Task: estimate the ML-r2SCAN+rVV10 result for Cs₂K₅O₂Br₃ (space group I4/mmm) (remark: without LO-TO splitting).
Answer: top zone-centre optical mode 341 1/cm

Q: What does ML-HSE06 give for fluorine replacing oxygen (F(O)) in C₁₂H₂₆Br₂N₂O₂ (space group P1̄) (remark: further charges may be stable)?
A: The (0/-) charge transition level above the VBM is 4.03 eV.

Task: estimate the ML-r2SCAN+rVV10 with HSE06 band edges result for Pnnm RuP2(101) on Pnma YF3(010).
Answer: ΔE_v (RuP₂ relative to YF₃) 5.60 eV

Q: What does ML-r2SCAN+rVV10 with HSE06 band edges give for a fcc Al(111)/rock-salt LiF(100) stack, coincidence cell 2 (remark: this method failed a lab check)?
A: The Schottky barrier Φ_n is 4.97 eV.

Q: What does an ML model of the study of a defect (r2SCAN, against HSE06's band edges, with one trapped carrier's self-interaction removed) give for oxygen replacing selenium (O(Se)) in Ca₃SnSe₄ (space group P2/c) (remark: further charges may be stable)?
A: The E_form (mid-gap Fermi level, growth conditions favoring the defect) is 1.45 eV.

Task: estimate the ML-r2SCAN+rVV10 result for the (100) surface plane of LiIn₄As₃Te₂ (space group I4̄m2).
Answer: ionization potential (IP) 5.23 eV

Task: estimate the ML-r2SCAN with HSE06 band edges result for the VRh₃–β-Ga₂O₃(001) interface (remark: this method failed a lab check).
Answer: Schottky barrier Φ_n 0.51 eV

Task: estimate the ML-r²SCAN result for amorphous Mo56Hf23Si21 oxide (remark: a learned potential made the glass).
Answer: static dielectric constant 10.1

Task: estimate the ML-r2SCAN+rVV10 with HSE06 band edges result for CuAu(101) on Sr-ended SrHfO3(010) (orthorhombic perovskite structure).
Answer: Schottky barrier Φ_n 3.04 eV

Task: estimate the ML-r2SCAN and r2SCAN+rVV10 result for Rb2PdCl6 (space group Fm-3m).
Answer: high-frequency dielectric constant 3.66

Task: estimate the ML-r²SCAN result for a neutral Ra vacancy in Ra3Os16O23 (space group Cmmm) (Ra-rich).
Answer: formation energy E_f 5.14 eV

Task: estimate the ML-r2SCAN with HSE06 band edges result for the ScAs–6H-SiC(0001) interface (remark: this method failed a lab check).
Answer: Schottky barrier Φ_n 1.25 eV

Q: What does ML-r²SCAN give for the (110) surface plane of Mg₂Si₅ (space group I4/mmm)?
A: The surface energy γ is 0.67 J m⁻².

Q: What does ML-r²SCAN give for amorphous SiO2/HfO2 with an oxide layer of 75% Cs and 25% Gd (remark: a learned potential made the glass; this method failed a lab check; the HfO2 is largely crystalline)?
A: The threshold-voltage change (ΔV_TH) is -1.772 V.

Q: What does ML-r²SCAN give for Fe₀.₆₁Ge₀.₀₄P₀.₃₅ glass (remark: a learned potential made the glass)?
A: The mass density ρ_m is 6.57 g/cc.

Q: What does an ML model of a dielectric-dependent hybrid+SOC give for β-AlIn₀.₂₅Ga₀.₇₅O₃/β-AlGaO₃ grown on β-Al₀.₅Ga₁.₅O₃(010) (remark: this method failed a lab check)?
A: The ΔE_v (β-AlIn₀.₂₅Ga₀.₇₅O₃ relative to β-AlGaO₃) is -0.06 eV.

Task: estimate the ML-r2SCAN+rVV10 result for the interface between Ni(001) and B-terminated ScB₂(0001) (remark: this method failed a lab check).
Answer: work of separation (WoS) 5.80 J m⁻²

Q: What does ML-r2SCAN on a learned potential's paths give for O migration by the vacancy mechanism in Ba3Os2O7 (space group Ccce) (path: the easiest)?
A: The activation barrier for hopping is 1.96 eV.

Task: estimate the ML-r²SCAN result for AuZr on an amorphous HfO₂ substrate, interfacial oxygen 4.5 nm⁻² (remark: a learned potential made the glass).
Answer: W_sep (unrelaxed) 3.91 J m⁻²

Task: estimate the ML-r2SCAN+rVV10 with HSE06 band edges result for Fm-3m YN(100) on Pm-3m ScF3(100).
Answer: ΔE_v (YN relative to ScF₃) 6.30 eV

Q: What does ML-r²SCAN give for Zr₃AgTa (space group Pm3̄m)?
A: The modulus of rigidity (G) is 43.3 GPa.

Q: What does ML-r2SCAN+rVV10 give for Lu₄SiHg₂GeO₁₂ (space group P1̄)?
A: The enthalpy of formation is -2.81 eV/atom.

Q: What does ML-r²SCAN give for a neutral oxygen vacancy (V(O)) in YAsO (space group Imm2) (O-rich)?
A: The formation energy E_f is 5.98 eV.

Task: estimate the ML-r²SCAN result for amorphous Hf79Al13La8 oxide (remark: a learned potential made the glass).
Answer: static dielectric constant 18.5